Approximate values from a learned model for materials that may not exist

[ML-r2SCAN+rVV10] Ba3Sb2P4 (100) surface (P21): IP = 3.6 eV
[ML-DFT-r2SCAN] IrZrGe3 (I4mm), (Ge_Ir + Ir_Ge) defect complex, charge: 0: antisite pair formation energy (nearby sites) = 1.8 eV
[ML-r2SCAN with HSE06's shift] amorphous Zn47W29Ge20Ga4 oxide (remark: a learned potential made the glass; this method failed a lab check): estimated optical band gap Eg from the Tauc plot = 4.2 eV
[ML-r2SCAN+rVV10 with HSE06 band edges] monolayer BiOBr on a 1T-TaSe2 electrode (remark: this method failed a lab check): φBn = 0.2 eV